Approximate values: calculated results with some random noise added.

If approximate hybrid DFT (HSE06) is used for a Si-for-Hf substitution complexed with a C-for-O substitution in monoclinic HfO2 (remark: C_O–Si_Hf(+6) has rearranged away from the named sites; C_O–Si_Hf(+6) may not be converged), the resulting metastable transition level below conduction band (+6/+5) is 3.05 eV.
If you need the segregation energy (from the interior of Al0.25Ga0.75As) for P in place of As at the interface of Al0.25Ga0.75As on GaAs(001) (0.78×10¹⁴ per cm²), approximate DFT (r2SCAN) gives 0.1 eV.
Modelling an InGaAs2(001) [P-4m2] [zincblende (100)]/RbN3(112) [I4/mcm] stack with approximate r²SCAN+rVV10, one finds that the work of separation is about 0.39 J/m².
If you need the transition level above valence band (+2/+1) for a S-for-N substitution complexed with a S-for-N substitution in wurtzite AlN, approximate hybrid DFT (HSE06) gives 5.08 eV.
With the approximate DFT (r2SCAN) functional, the migration barrier (in all three dimensions) for Te-vacancy-assisted migration of Te-site P in zinc-blende ZnTe (charge state -1) works out to about 1.54 eV.
The approximate hybrid DFT (HSE06) transition level below conduction band (-1/-2) for a Ti-for-Al substitution complexed with a Ca-for-Al substitution in α-Al2O3 is 1.6 eV.
[approximate DFT (r2SCAN)] The binding energy (positive if they attract) (B_Si(-1) + O_i(0) → B_Si–O_i(-1)) for B on Si's site next to interstitial O in diamond cubic Si (Fd-3m) is about 0.15 eV.
In the approximate r²SCAN+rVV10 with HSE06 band edges description of Fm-3m PbSe(100) on Cm B4C(010), the conduction offset (film less substrate) is -1.8 eV.
Our approximate PBE0 estimate of the binding energy (positive if they attract) (Ge_Al(+1) + v_Al(-2) → Ge_Al–v_Al(-1)) for an Al-site vacancy complexed with a Ge-for-Al substitution in wurtzite AlN (P63mc) (remark: v_Al can rearrange into a lower defect) is about 1.3 eV.
Entry for the GaP0.3125As0.6875/Sn0.0625Ge0.9375 heterojunction, coherently strained to (110)-oriented GaAs: approximate HSE06 + spin-orbit coupling hole barrier from the first layer into the second = about -1.10 eV.
For Mg on Sc's site next to a vacancy of Sc in cubic Sc2O3 (Ia-3) (remark: Mg_Sc–v_Sc(+2) can rearrange into a lower defect; the host may rearrange around Mg_Sc–v_Sc(+2); Mg_Sc–v_Sc(+1) can rearrange into a lower defect; the host may rearrange around Mg_Sc–v_Sc(+1)), we find the approximate hybrid DFT (HSE06) transition level below conduction band (+2/+1) to be 5.24 eV.
Using approximate HSE06 + spin-orbit coupling, we find that the shift of the electron barrier for the Sb-for-Si substitution at plane 1, site 1 (4-fold coordinated by Si) in a-Pt0.50Si0.50-on-Si contact sample 1 is about -0.4 eV.
Note that the approximate hybrid DFT (HSE06) transition level above valence band (0/-2) for a H interstitial defect complexed with an Ag-for-Zn substitution in cubic ZnS is 2.75 eV.
The short answer is that the approximate hybrid DFT (HSE06) metastable transition level below conduction band (-1/-2) for a Ge-for-Al substitution complexed with a C-for-O substitution in α-Al2O3 (R-3c) is about 1.1 eV.
Estimated segregation energy from the bulk for the Al-for-Si substitution at plane 2, site 1 (4-fold coordinated by Si) in a-Ti0.33Si0.67-on-Si contact sample 2 (approximate r²SCAN (Ansatz, unrelaxed)): about -0.23 eV.
